Surrogate-model predictions

Compound; Theory; Remark; Work of separation [J/m2]
Pm-3m YbPd(111)/R-3m RbTmO2(10-11); estimated r2SCAN+rVV10; this method failed a lab check: work of separation; 1.1
Pnma Co2Si(100)/Pm-3m LaCd(100); estimated r2SCAN+rVV10; -; 3.95